A fitted model's guesses for real and hypothetical materials (not simulated directly):

We ran ML-r2SCAN meta-GGA on Sc18Te4Ir2Pd3 [Pnma] and found that its formation energy per atom is -0.9 eV/atom.